Estimates for ideal, clean interfaces

Formula, Method, Remark, Work of separation (WoS) [J/m^2]
R-3 ZnTiO3 (10-14)/Pca2_1 ZrO2 (100), ML-predicted r²SCAN+rVV10, -, 1.47
I4_1/amd YSi2 (101)/I-42m Ag2ZnSnS4 (001), ML-predicted r²SCAN+rVV10, this method failed a lab check: work of separation, 1.37
P63/mmc Ta2AlC(0001) on P-3m1 Ge2As2Te5(0001), ML-predicted r²SCAN+rVV10, this method failed a lab check: work of separation, 2.2
I4/mcm Ta5Si3 (110)/Fd-3m ScNi2 (111), ML-predicted r²SCAN+rVV10, -, 4.53
P6_3/mmc Pt2B (10-10)/Pm-3n Mo3Ge (111), ML-predicted r²SCAN+rVV10, -, 4.55
F-43m AlAs (110)/Pbam Pb3O4 (100), ML-predicted r²SCAN+rVV10, -, 1.61
Pm-3m Cu3Au (100)/R-3m Sr3P2O8 (01-12), ML-predicted r²SCAN+rVV10, this method failed a lab check: work of separation, 0.82
P6/mmm TiB2(10-12) on P21/c HfO2(11-1), ML-predicted r²SCAN+rVV10, this method failed a lab check: work of separation, 1.89